Surrogate-model predictions

crystal; theory; remark; work of separation [J m-2]
Ir2Si(001) [Pnma] deposited on YSi2(101) [I4_1/amd]; ML-estimated r²SCAN+rVV10; -; 3.5
Sc5Si3(0001) [P6_3/mcm] deposited on RaF2(111) [Fm-3m]; ML-estimated r²SCAN+rVV10; this method failed a lab check: work of separation; 1.4
B13C2(01-12) [R-3m] deposited on Ti3Al(0001) [P6_3/mmc]; ML-estimated r²SCAN+rVV10; -; 5.4
Zr5Si3(10-10) [P6_3/mcm] deposited on Co2MnGe(110) [Fm-3m]; ML-estimated r²SCAN+rVV10; -; 3.9
R-3m PtCoO2(01-12) on F-43m InP(110); ML-estimated r²SCAN+rVV10; this method failed a lab check: work of separation; 1.5
DyH2(110) [Fm-3m] deposited on Y2Ti2O7(110) [Fd-3m]; ML-estimated r²SCAN+rVV10; this method failed a lab check: work of separation; 1.4
Fe(110) [Im-3m] deposited on V2AlC(10-10) [P6_3/mmc]; ML-estimated r²SCAN+rVV10; -; 2.9
Cu(110) [Fm-3m] deposited on InI(010) [Cmcm]; ML-estimated r²SCAN+rVV10; this method failed a lab check: work of separation; 1.1
TmOI(001) [P4/nmm] deposited on Ba2PdF6(100) [Cmce]; ML-estimated r²SCAN+rVV10; -; 0.2
I41md NbAs(103) on Pm-3m VRh3(110); ML-estimated r²SCAN+rVV10; -; 3.5
K(110) on In2O3(110) (bixbyite structure); ML-estimated r²SCAN+rVV10; this method failed a lab check: a work of adhesion's change between two substrates; 1.3
Pd(111) on TiSi2(010) (C54 structure); ML-estimated r²SCAN+rVV10; this method has passed no lab check, and failed one on pairs that react; 4.2
HfSi(001) [Pnma] deposited on Ti2Se(100) [Pnnm]; ML-estimated r²SCAN+rVV10; -; 2.8
Hf(0001)/C40-type TaSi2(10−11) interface; ML-estimated r²SCAN+rVV10; this method has passed no lab check, and failed one on pairs that react; 3.9
Pb(111)/rhombohedral perovskite-type LaAlO3(10−10) interface; ML-estimated r²SCAN+rVV10; this method failed a lab check: a work of adhesion's change between two substrates; 0.5
Pa(101) [I4/mmm] deposited on TiAl(001) [P4/mmm]; ML-estimated r²SCAN+rVV10; -; 3.6
Ga(001) [Cmce] deposited on NdZn(110) [Pm-3m]; ML-estimated r²SCAN+rVV10; -; 2.1
Ca2V2O7(001) [P-1] deposited on WSe2(0001) [P6_3/mmc]; ML-estimated r²SCAN+rVV10; -; 0.3
I4/mmm In(001) on P42/mnm MoO2(001); ML-estimated r²SCAN+rVV10; -; 1.1
R-3m Sb(0001) on R-3m MoB2(10-14); ML-estimated r²SCAN+rVV10; -; 1.2
Pm-3m YPd3(100) on Pmn21 Cu2MgSiSe4(010); ML-estimated r²SCAN+rVV10; this method failed a lab check: work of separation; 1.5
Pd7Se2(100) [P2_1/c] deposited on Si2N2O(100) [Cmc2_1]; ML-estimated r²SCAN+rVV10; this method failed a lab check: work of separation; 2.2
R-3m CuFeO2(01-12) on F-43m ScNiBi(100); ML-estimated r²SCAN+rVV10; -; 1.5
HoTl(110) [Pm-3m] deposited on Mo3Te4(10-11) [R-3]; ML-estimated r²SCAN+rVV10; -; 1.6